Approximate values from a learned model for real and hypothetical materials (not simulated directly):

Task: estimate the ML-r2SCAN result for Co at infinite dilution in Ir (iridium) (space group Fm-3m).
Answer: heat of solution from its element 0.12 eV